# ML estimates for real and hypothetical materials (not calculations)

When ZnGeTe2 in #135 is calculated with ML-r2SCAN+rVV10, the bulk modulus is 44.3 GPa.
When amorphous Hf38Zr29La21Mg12 oxynitride with 27% N is calculated with ML-r2SCAN+rVV10 (remark: a learned potential made the glass), the elastic modulus (E) is 125 GPa.
When Ta6CaC3S6 in #12 is calculated with ML-r2SCAN meta-GGA, the predicted band gap is 0.00 eV.
We ran ML-r2SCAN meta-GGA on a (0001) slab of RuPb2I6 in #162 (from the bulk band edges) and found that its ionization potential (IP) is 5.43 eV.
We ran ML-r2SCAN meta-GGA on W3Pb deposited on ZrO2, interfacial oxygen 7 nm⁻² (remark: a learned potential made the glass; this method failed a lab check) and found that its Φm,eff is 4.61 eV.
When Va(B) in BaBVO5 in #154 is calculated with ML-r2SCAN with HSE06 band edges (remark: further charges may be stable), the (0/+) level relative to the valence band maximum is 1.58 eV.
We ran ML-r2SCAN meta-GGA on a-SiO2/a-HfO2 (oxide layer: 75% Sc + 25% Pm) (remark: a learned potential made the glass; this method failed a lab check; the HfO2 is largely crystalline) and found that its change in threshold voltage is -0.244 V.
When amorphous Fe0.74B0.17Zr0.09 is calculated with ML-r2SCAN meta-GGA (remark: a learned potential made the glass), the mass density is 7.30 g cm⁻³.
We ran ML-r2SCAN+rVV10 on SnKRbTe2S in #2 and found that its me* is 0.77 m_0.
We ran ML-r2SCAN+rVV10 with HSE06 band edges on the interface between Ir(111) and BaSO4(001) and found that its Schottky barrier Φn is 4.75 eV.
When the AlGaSb (81.25% Al)/AlAsSb (87.5% Sb) heterojunction, pseudomorphic on In0.25Al0.75Sb(001) is calculated with ML-HSE06 with spin–orbit coupling (remark: this method failed a lab check), the conduction band offset of AlAs0.125Sb0.875 with respect to Al0.8125Ga0.1875Sb is -0.10 eV.
When the (100) surface of Na2ZnI4 in Pnma (from the bulk band edges) is calculated with ML-HSE06 hybrid DFT, the ionization potential (IP) is 7.10 eV.
When IrGa3Tl3Nb12Ho3 in #160 is calculated with ML-r2SCAN meta-GGA, the shear modulus is 44.4 GPa.
We ran ML-r2SCAN meta-GGA on Va(V)^{0} in CsCl-type TcV (V-rich) and found that its energy of formation is 3.79 eV.
We ran ML-HSE06 hybrid DFT on V(As) in Al4ZnAs4S in #185 (remark: further charges may be stable) and found that its (-/0) level relative to the valence band maximum is 1.41 eV.
We ran ML-HSE06 with spin–orbit coupling on the Ge/SiGe (40.625% Ge) heterojunction, pseudomorphic on GaAs0.25Sb0.75(001) (remark: this method failed a lab check) and found that its conduction band offset of Si0.59375Ge0.40625 with respect to Ge is -0.14 eV.
When N(i) in Cs2S2 in #71 is calculated with an ML model of the study of a defect (r2SCAN+rVV10, against HSE06's band edges) (remark: further charges may be stable), the defect formation energy E_f (EF at midgap, most favorable chemical potentials) is 3.20 eV.
We ran ML-HSE06 with spin–orbit coupling on the In0.6875Al0.1875Ga0.125As/Al0.125Ga0.875As0.25Sb0.75 heterojunction, pseudomorphic on InAs(001) (remark: this method failed a lab check) and found that its valence band offset of In0.6875Al0.1875Ga0.125As with respect to Al0.125Ga0.875As0.25Sb0.75 is -0.48 eV.
We ran ML-r2SCAN+rVV10 on amorphous Si59Ta30Hf11 oxide (remark: a learned potential made the glass) and found that its formation energy per atom (E_form) is -3.04 eV atom⁻¹.
When V(O)^{0} in NbCaNaO4 in #63 (O-rich) is calculated with ML-r2SCAN meta-GGA, the energy of formation is 6.03 eV.
We ran ML-r2SCAN meta-GGA on amorphous Ga0.35Si0.31As0.26P0.08 (remark: a learned potential made the glass) and found that its zero-frequency dielectric constant is 15.8.
When amorphous Hf52Si38Cu10 oxide is calculated with ML-r2SCAN+rVV10 (remark: a learned potential made the glass), the elastic modulus (E) is 103 GPa.
We ran ML-r2SCAN, from the Fermi surface on InPd3Ca2 in #166 and found that its average plasma frequency is 4.51 eV.
When the SiGe (75% Ge)/SiGe (78.125% Ge) heterojunction, pseudomorphic on Ge(110) is calculated with ML-HSE06 with spin–orbit coupling (remark: this method failed a lab check), the conduction band offset of Si0.21875Ge0.78125 with respect to Si0.25Ge0.75 is 0.00 eV.
When the (100) surface of ScZrGe2 in I41md is calculated with ML-RPBE, the energy of adsorption of CO (GGA-RPBE) is -1.13 eV.
We ran ML-r2SCAN meta-GGA on Al3PtSc3Si2 in #65 and found that its shear modulus is 77 GPa.
We ran ML-r2SCAN with HSE06 band edges on the interface between ErSb and Si(100), with interfacial As (remark: this method failed a lab check; 4f levels left out) and found that its Schottky barrier Φn is 0.26 eV.
When Pd2V2MoCu in #38 is calculated with ML-r2SCAN meta-GGA, the predicted band gap is 0.00 eV.
When Na2S2O7 in P-1 is calculated with ML-r2SCAN meta-GGA (remark: without LO-TO splitting), the maximum zone-center phonon frequency (no LO-TO splitting) is 1297 cm^-1.
When P3121 BeF2(10-10) on I4/mmm Ba2ZnN2(001) is calculated with ML-r2SCAN+rVV10 with HSE06 band edges, the valence band offset of BeF2 with respect to Ba2ZnN2 is -7.12 eV.
When dilute-limit Zr incorporation in Fe in #217 is calculated with ML-r2SCAN meta-GGA, the solution energy E_sol (elemental solute reference) is 0.50 eV.
We ran ML-r2SCAN with HSE06's shift on amorphous La0.65Ti0.13Ta0.12Si0.1O1.73 (remark: a learned potential made the glass; this method failed a lab check) and found that its predicted Tauc gap energy ET is 4.81 eV.